Surrogate-model predictions

## trigonal GeO2 (10-11)/monoclinic ScTaO4 (010) interface
surrogate r²SCAN+rVV10 results
work of separation: 0.94 J/m²

## Ca (001)/TiB (210) (FeB type)
surrogate r²SCAN+rVV10 results
remark: this method has passed no lab check, and failed one on pairs that react
work of separation: 2.04 J/m²

## fcc Au (110)/orthorhombic BaAg2 (011) interface
surrogate r²SCAN+rVV10 results
work of separation: 1.93 J/m²

## L10 NbIr (110)/rhombohedral Pt2Te3 (0001) interface
surrogate r²SCAN+rVV10 results
work of separation: 2.15 J/m²

## hexagonal Ti5Si3 (10-11)/hexagonal HfB2 (10-11) interface
surrogate r²SCAN+rVV10 results
work of separation: 3.68 J/m²

## bcc Li (100)/orthorhombic YSi (111) interface
surrogate r²SCAN+rVV10 results
work of separation: 1.33 J/m²

## hexagonal NdGa2 (0001)/tetragonal BaWO4 (101) interface
surrogate r²SCAN+rVV10 results
remark: this method failed a lab check: work of separation
work of separation: 1.05 J/m²

## Im-3 IrAs3(110) on I4/mmm Ba2ZnN2(001)
surrogate r²SCAN+rVV10 results
work of separation: 1.78 J/m²

## 1T-PtTe2 (0001)/cubic PdCu3 (100) interface
surrogate r²SCAN+rVV10 results
work of separation: 1.65 J/m²

## cubic ZrIr3 (111)/tetragonal Ni2B (110) interface
surrogate r²SCAN+rVV10 results
work of separation: 4.43 J/m²

## hexagonal AuSn (10-11)/413 MAX phase AlTi4N3 (0001) interface
surrogate r²SCAN+rVV10 results
work of separation: 3.39 J/m²

## tetragonal MoO2 (001)/cubic Mo3Si (100) interface
surrogate r²SCAN+rVV10 results
work of separation: 3.38 J/m²

## cubic Cu3Au (111)/bcc W (111) interface
surrogate r²SCAN+rVV10 results
work of separation: 3.78 J/m²

## bcc Cr (100)/orthorhombic CsCuO (110) interface
surrogate r²SCAN+rVV10 results
remark: this method failed a lab check: work of separation
work of separation: 0.34 J/m²

## cubic ZrRh3 (100)/tetragonal AgAlS2 (110) interface
surrogate r²SCAN+rVV10 results
remark: this method failed a lab check: work of separation
work of separation: 2.33 J/m²

## Pm-3n Mo3Ga(100) on P6/mmm YB2(10-11)
surrogate r²SCAN+rVV10 results
work of separation: 4.22 J/m²

## cubic Si (110)/β-TeO3 (01-12) interface
surrogate r²SCAN+rVV10 results
work of separation: 4.64 J/m²

## hexagonal Sc2O2S (0001)/trigonal CaMg2Bi2 (0001) interface
surrogate r²SCAN+rVV10 results
work of separation: 0.71 J/m²

## tetragonal FeNi (001)/C15 MgCu2 (100) interface
surrogate r²SCAN+rVV10 results
work of separation: 2.99 J/m²

## Sr (111)/CaMoO4 (112) (scheelite type)
surrogate r²SCAN+rVV10 results
remark: this method failed a lab check: a work of adhesion's change between two substrates
work of separation: 1.22 J/m²

## hexagonal Hf5Ge3 (10-11)/B2 TiTc (111) interface
surrogate r²SCAN+rVV10 results
work of separation: 4.35 J/m²

## Ir (001)/ZrN (001) (rock salt type)
surrogate r²SCAN+rVV10 results
remark: this method has passed no lab check, and failed one on pairs that react
work of separation: 4.05 J/m²

## bcc Na (100)/bcc Nb (110) interface
surrogate r²SCAN+rVV10 results
work of separation: 1.04 J/m²

## antifluorite Ir2P (111)/rhombohedral Ga2O3 (0001) interface
surrogate r²SCAN+rVV10 results
remark: this method failed a lab check: work of separation
work of separation: 1.17 J/m²